Rough figures, taken from calculations and perturbed at random

With approximate HSE06, we obtain for P on N's site next to interstitial N in wurtzite GaN a thermodynamic charge transition level (+1/0) from the valence band of 1.84 eV.
With approximate r2SCAN, we obtain for the +4 state of diffusing Hf interstitials in SiO2 (P3221) (α-quartz) (remark: r2SCAN's barrier changed by +0.37 eV from the smaller supercell to the larger, so it may not be converged in the cell's size) a hopping barrier for long-range diffusion (along [0 0 1]) of 0.95 eV.
Calculations on the Al_Si-Mg_Si complex in 4H-SiC (P63mc) with approximate HSE06 yield a binding energy (positive if they attract) (Al_Si(-1) + Mg_Si(-1) → Al_Si–Mg_Si(-2)) of -0.28 eV.
Calculations on the P_C-C_i pair in diamond with approximate HSE06 (remark: P_C–C_i(+1) is lower with its parts further apart; the host may rearrange around P_C–C_i(-1)) yield a +1/-1 thermodynamic level (from VBM) of 2.22 eV.
With approximate HSE06, we obtain for the C_B-C_N pair in bulk hexagonal BN a binding energy evaluated at the valence band's top of 1.13 eV.
With approximate HSE06, we obtain for a single N vacancy next to substitutional Al on the Si site in Si2N2O (Cmc21) (remark: Al_Si–v_N can rearrange into a lower defect) a -1/-2 level, VBM-referenced of 4.64 eV.
With approximate HSE06, we obtain for Be on Ga's site next to Ga on As's site in zinc-blende GaAs (F-43m) (remark: at or just beyond a band edge in HSE06) an energy of the -2/-3 transition above the valence band top of 1.5 eV.
Calculations on a missing Si atom beside Hf in place of one Si atom in β-Si3N4 with approximate HSE06 (remark: the host may rearrange around Hf_Si–v_Si(-1); the host may rearrange around Hf_Si–v_Si(-2); Hf_Si–v_Si can rearrange into a lower defect) yield a ε(-1/-2) referenced to the valence band edge of 1.41 eV.